Surrogate-model predictions

crystal & symmetry & case & functional & result \\
\hline
m-ZrO2 & - & complex of a carbon atom occupying an oxygen site and a vacancy on the zirconium site & ML-HSE06 & binding energy evaluated at the host's own trapped hole's level 2.64 eV \\
cubic BN & - & Si_B substitution beside a C atom occupying a N site & ML-estimated HSE06 & charge-conserving binding energy for C_N(-1) + Si_B(+1) → C_N–Si_B(0) 1.02 eV \\
3C-SiC & - & C vacancy beside P in place of one Si atom & ML-HSE06 & complex binding energy, P_Si(+1) + v_C(+2) → P_Si–v_C(+3) -0.74 eV \\
CuAu-I ordered InGaAs2 & P-4m2 & complex of a single Sb atom replacing Ga and Ta occupying one In site at nearest-neighbour separation, an ordered alloy & ML-estimated HSE06 & binding energy (attraction positive) for Sb_Ga(+2) + Ta_In(+1) → Sb_Ga–Ta_In(+3) -0.45 eV \\